A fitted model's guesses for known or invented materials (not first-principles results).

When cubic MgPtBi (100) in F-43m is calculated with ML-DFT (r2SCAN), the WF is 4.32 eV.